According to ML-r2SCAN+U and PBEsol+U, Pt<sub>3</sub>CoO<sub>6</sub> (space group Cmmm) has a static permittivity of 16.6.

At the ML-r2SCAN and r2SCAN+rVV10 level, CdCaBaSb<sub>2</sub> (space group Cmc2<sub>1</sub>) shows a static permittivity of 18.0.

According to ML-r2SCAN and r2SCAN+rVV10, Li<sub>3</sub>CsS<sub>2</sub> (space group I422) has a static permittivity of 8.3.

At the ML-HSEsol level, Zn<sub>8</sub>TeSe<sub>4</sub>S<sub>3</sub> (space group P3m1) shows a static permittivity of 8.9.

At the ML-r2SCAN level, TiSrGeO<sub>5</sub> (space group P-1) shows a static permittivity of 26.9.

At the ML-r2SCAN level, WK<sub>8</sub>Br<sub>2</sub>O<sub>6</sub> (space group P-1) shows a static permittivity of 7.0.

At the ML-HSEsol level, HfScGdBaS<sub>6</sub> (space group Pc) shows a static permittivity of 23.9.

According to ML-r2SCAN, Cr<sub>2</sub>AgRb<sub>3</sub>O<sub>8</sub> (space group P-3m1) has a static permittivity of 9.1.

According to ML-HSE06, Zr<sub>21</sub>Sr<sub>4</sub>Ba<sub>2</sub>O<sub>48</sub> (space group Pc) has a static permittivity of 22.8.

At the ML-r2SCAN+U, with HSE06's ε∞ level, Ba<sub>3</sub>In<sub>2</sub>P<sub>4</sub>O<sub>16</sub> (space group P2<sub>1</sub>/c) shows a static permittivity of 9.4.

At the ML-r2SCAN+U and HSE06 level, V<sub>3</sub>MnRbO<sub>9</sub> (space group P-6c2) shows a static permittivity of 7.9.

According to ML-r2SCAN, Gd<sub>2</sub>BaK<sub>2</sub>O<sub>5</sub> (space group R3m) has a static permittivity of 17.6.

According to ML-r2SCAN, Sr2MnN3 (space group P-1) has a static permittivity of 17.7.

According to ML-r2SCAN+U and HSE06, NbCrPb<sub>2</sub>O<sub>6</sub> (space group Fm-3m) has a static permittivity of 114.

According to ML-r2SCAN, CsRuC<sub>3</sub>N<sub>3</sub> (space group P4bm) has a static permittivity of 8.2.

At the ML-HSE06 level, Sr2Mg2(TiN2)N2 (space group Pnma) shows a static permittivity of 15.6.

At the ML-r2SCAN+rVV10 and HSE06 level, HgNa<sub>2</sub>F<sub>4</sub> (space group I4<sub>1</sub>/amd) shows a static permittivity of 6.7.

According to ML-r2SCAN and r2SCAN+rVV10, ScSb<sub>3</sub>S<sub>6</sub> (space group P2<sub>1</sub>/m) has a static permittivity of 37.5.

According to ML-r2SCAN, with HSE06's ε∞, Zr7MoO16 (space group P1) has a static permittivity of 21.6.

According to ML-r2SCAN and PBEsol+U, TiTa<sub>4</sub>EuLiO<sub>14</sub> (space group P1) has a static permittivity of 43.0.

According to ML-r2SCANh, TcHfBa<sub>2</sub>O<sub>6</sub> (space group P1) has a static permittivity of 24.6.

According to ML-r2SCAN and r2SCAN+rVV10, HgMgTe2 (space group I-42d) has a static permittivity of 12.5.

At the ML-r2SCAN and r2SCAN+rVV10 level, Ba<sub>6</sub>Ge<sub>2</sub>S<sub>5</sub>O<sub>5</sub> (space group Pnma) shows a static permittivity of 12.9.

According to ML-r2SCAN+rVV10 and HSE06, C<sub>2</sub>H<sub>8</sub>N<sub>4</sub>O<sub>4</sub>Se (space group P-1) has a static permittivity of 4.66.